Machine-learning estimates, not calculations

Crystal, System, Method, Remark, Transition level above valence band (-1/-2) [eV]
hexagonal BN, complex of substitutional Al on the B sublattice and Cu in place of one B atom, ML-estimated HSE06, shallow levels aren't counted, 3.15